Al3Sc(111)/CaF2(111) (fluorite type) | ML-r²SCAN+rVV10 (remark: this method failed a lab check) | interfacial work of separation 0.4 J m⁻²
Ta3C2As (space group P63/mmc, hexagonal), (0001) face | an ML model of the study of adsorption in HSE06+D4 (starting from r²SCAN's structures) | HSE06-D4 adsorption energy of CO -1.9 eV
amorphous Mo81Au15Ge4 | ML-r2SCAN (remark: a learned potential made the glass) | volumetric mass density 11.2 g cm⁻³
Er on an AlGaN2(000-1) substrate | ML-r2SCAN | interfacial energy -2.2 J m⁻²
copper indium tin selenide (CuInSnSe4) (space group I-4, tetragonal), silver interstitial (Ag_i) | an ML model of the study of a defect (r²SCAN, against HSE06's band edges) (remark: further charges may be stable) | ΔHf of the defect at EF = E_VBM + Eg/2 in its most favorable growth limit 0.5 eV
indium molybdenum oxide (InMo3O6) (space group P6322, hexagonal), (11-23) face | ML-r2SCAN | workfunction 4.3 eV
K4TeSF14 (space group C2/c, monoclinic) | ML-r2SCAN | enthalpy of formation -2.5 eV atom⁻¹
RhBi on β-Ga2O3(-201) | ML-r2SCAN | interfacial energy 1.3 J m⁻²
YZnPb (space group P63mc), (11-20) surface | ML-r2SCAN | surface energy 1.0 J m⁻²
intermetallic TaZr4 (space group I4/m, tetragonal), (121) face | ML-r2SCAN | workfunction 4.2 eV
amorphous Zr40Cu30Al30 oxide | ML-r²SCAN with HSE06's shift (remark: a learned potential made the glass; this method failed a lab check) | predicted Tauc-plot optical bandgap 4.3 eV
intermetallic Ca3Ti10MnRu3 (space group P-1, triclinic) | ML-r2SCAN | G-modulus 36 GPa